Machine-learning estimates for materials that may not exist.

- single-layer WSSe (Se side down)/In (101) interface: ML-r²SCAN+rVV10 with HSE06 band edges (remark: this method failed a lab check) n-type Schottky barrier height 0.70 eV